# Learned estimates of DFT results for known or invented materials

At the ML-r²SCAN level, Ca₂Ti₇O₁₆ (calcium titanium oxide) in R3̄ shows a static dielectric constant of 70. At the ML-r2SCAN+rVV10 level, V₃Sn(100) on top of La₂O₂Te(102) (remark: this method failed a lab check) shows a work of separation of 1.47 J/m².